A fitted model's guesses for possibly hypothetical materials (not simulated directly).

We ran ML-r2SCAN+rVV10 on amorphous Ti₀.₈₄Ta₀.₁₁Ba₀.₀₃Nb₀.₀₂Ox (remark: a learned potential made the glass) and found that its density is 4.58 g/cm^3. When amorphous Te65Ta35 oxide is calculated with ML-r2SCAN+rVV10 (remark: a learned potential made the glass), the density is 6.23 g/cm^3. When amorphous Nb65W20In15 oxide is calculated with ML-r2SCAN+rVV10 (remark: a learned potential made the glass), the density is 4.68 g/cm^3. We ran ML-r2SCAN+rVV10 on amorphous In63Si24Ge13 oxide (remark: a learned potential made the glass) and found that its density is 5.48 g/cm^3. We ran ML-r2SCAN+rVV10 on amorphous silicon lanthanum oxynitride (Si₀.₈₁La₀.₁₉O₀.₃₇₇N₁.₀₁₉) (remark: a learned potential made the glass) and found that its density is 3.81 g/cm^3. We ran ML-r2SCAN+rVV10 on amorphous Si₀.₄₅Ge₀.₂Nb₀.₁₈Ga₀.₁₇Ox (remark: a learned potential made the glass) and found that its density is 3.20 g/cm^3. When amorphous In93B7 oxynitride with 10% N is calculated with ML-r2SCAN+rVV10 (remark: a learned potential made the glass), the density is 6.69 g/cm^3. When amorphous Si₀.₃₅B₀.₃₂Na₀.₁₉Zr₀.₁₄Ox is calculated with ML-r2SCAN+rVV10 (remark: a learned potential made the glass), the density is 2.65 g/cm^3.